* Ba$_2$Al$_2$Se$_5$ (space group Aea2): ML-r²SCAN ε$_∞$ (r2SCAN) 4.85
* Sc$_2$(CrO$_4$)(TeO$_3$)$_2$ (space group C2/c): ML-r²SCAN electronic dielectric constant 4.74